Machine-learning estimates for real and hypothetical materials (not first-principles results).

Crystal & Functional & Remark & Mass per unit volume [g/cm^3] \\
\hline
amorphous 75.9SiO2·17.1CaO·7Al2O3 & ML-r2SCAN+rVV10 & a learned potential made the glass & 2.47 \\
a-Si$_{16.2}$B$_{14.7}$La$_{5.9}$O$_{63.2}$ & ML-r2SCAN+rVV10 & a learned potential made the glass & 2.98 \\